Estimates for ideal, clean interfaces

{"formula": "HgIn(01-12) on top of trigonal SiO2(10-10)", "xc": "estimated r²SCAN+rVV10", "remark": "this method failed a lab check: work of separation", "separation work [J/m2]": 1.61}
{"formula": "MgPd(111) on top of SrCl2(111)", "xc": "estimated r²SCAN+rVV10", "remark": "this method failed a lab check: work of separation", "separation work [J/m2]": 0.52}
{"formula": "cubic SrZrO3(110) on top of LiI(100)", "xc": "estimated r²SCAN+rVV10", "separation work [J/m2]": 0.65}
{"formula": "CuAu(101) on HfSi(210) (FeB structure)", "xc": "estimated r²SCAN+rVV10", "remark": "this method has passed no lab check, and failed one on pairs that react", "ideal work of separation (W_sep) [J/m2]": 2.87}
{"formula": "AlTi4N3(0001) on top of Pd7Se4(010)", "xc": "estimated r²SCAN+rVV10", "separation work [J/m2]": 4.18}
{"formula": "Pm-3m LaSn3(111) on P63/mmc Cd(10-11)", "xc": "estimated r²SCAN+rVV10", "separation work [J/m2]": 1.26}
{"formula": "SrZrN2(10-14) on top of Sm2O2S(0001)", "xc": "estimated r²SCAN+rVV10", "separation work [J/m2]": 1.14}
{"formula": "Na(110)/AlF3(11−20) (rhombohedral trifluoride type) interface", "xc": "estimated r²SCAN+rVV10", "remark": "this method failed a lab check: a work of adhesion's change between two substrates", "ideal work of separation (W_sep) [J/m2]": 0.58}
{"formula": "Zr3Al3C5(0001) on top of NbIr(100)", "xc": "estimated r²SCAN+rVV10", "separation work [J/m2]": 4.26}
{"formula": "Na(100) on top of Fe3O4(111)", "xc": "estimated r²SCAN+rVV10", "separation work [J/m2]": 1.6}
{"formula": "CoPt(001) on top of Co2MnSi(110)", "xc": "estimated r²SCAN+rVV10", "separation work [J/m2]": 4.48}
{"formula": "NaF(100) on top of rhombohedral Ga2O3(10-11)", "xc": "estimated r²SCAN+rVV10", "separation work [J/m2]": 0.63}
{"formula": "In(101) on top of KMgF3(110)", "xc": "estimated r²SCAN+rVV10", "remark": "this method failed a lab check: work of separation", "separation work [J/m2]": 0.34}
{"formula": "V3Ge(110) on top of Rh(111)", "xc": "estimated r²SCAN+rVV10", "separation work [J/m2]": 5.79}
{"formula": "Ti3Se4(10-10) on top of RuO2(100)", "xc": "estimated r²SCAN+rVV10", "separation work [J/m2]": 2.14}
{"formula": "ZnGeO3(0001) on top of CdCl2(0001)", "xc": "estimated r²SCAN+rVV10", "separation work [J/m2]": 0.29}
{"formula": "LaPd3(111) on top of MnBi(10-10)", "xc": "estimated r²SCAN+rVV10", "separation work [J/m2]": 1.69}
{"formula": "Cu2GeTe3(010) on top of CaCN2(01-12)", "xc": "estimated r²SCAN+rVV10", "remark": "this method failed a lab check: work of separation", "separation work [J/m2]": 0.34}
{"formula": "Cu6Sn5(001) on top of Sb(01-15)", "xc": "estimated r²SCAN+rVV10", "separation work [J/m2]": 1.01}
{"formula": "YGa2(10-11) on top of SrCuAs(0001)", "xc": "estimated r²SCAN+rVV10", "remark": "this method failed a lab check: work of separation", "separation work [J/m2]": 0.84}
{"formula": "NbP(101) on top of Nb5Ge3(101)", "xc": "estimated r²SCAN+rVV10", "separation work [J/m2]": 3.78}
{"formula": "Pd(100) on top of SnO2(101)", "xc": "estimated r²SCAN+rVV10", "remark": "this method failed a lab check: work of separation", "separation work [J/m2]": 1.95}
{"formula": "4H SiC(0001)B on top of Ba3Nb2O8(0001)", "xc": "estimated r²SCAN+rVV10", "separation work [J/m2]": 1.82}
{"formula": "bcc W(110) on top of Ba2MgWO6(111)", "xc": "estimated r²SCAN+rVV10", "remark": "this method failed a lab check: work of separation", "separation work [J/m2]": 1.36}
{"formula": "Pm-3m LuPd(110) on P21/c MoO2(10-1)", "xc": "estimated r²SCAN+rVV10", "separation work [J/m2]": 2.8}
{"formula": "SrNbO3(101) on top of GaAs(100)", "xc": "estimated r²SCAN+rVV10", "remark": "this method failed a lab check: work of separation", "separation work [J/m2]": 1.6}
{"formula": "Zr(0001) on top of PbSe(100)", "xc": "estimated r²SCAN+rVV10", "remark": "this method failed a lab check: work of separation", "separation work [J/m2]": 2.54}
{"formula": "Al(111) on top of Pb2ZrTiO6(110) [perovskite (100)]", "xc": "estimated r²SCAN+rVV10", "remark": "this method failed a lab check: work of separation", "separation work [J/m2]": 1.19}
{"formula": "TiS2(0001) on top of K3Bi(0001)", "xc": "estimated r²SCAN+rVV10", "separation work [J/m2]": 0.86}
{"formula": "Bi3Se4(0001) on top of BaHBr(001)", "xc": "estimated r²SCAN+rVV10", "remark": "this method failed a lab check: work of separation", "separation work [J/m2]": 0.21}
{"formula": "HoMg(110) on top of Fe3Al2Si4(021)", "xc": "estimated r²SCAN+rVV10", "separation work [J/m2]": 2.93}
{"formula": "Co2B(110) on top of PdCoO2(01-15)", "xc": "estimated r²SCAN+rVV10", "separation work [J/m2]": 3.24}